Surrogate-model predictions

According to ML-r2SCAN+rVV10, tetragonal Dy2O2Te (103) covered by anti-ThCr2Si2-type Gd2BiO2 (001) (remark: this method failed a lab check: work of separation) has an interfacial work of separation of 1.5 J/m^2.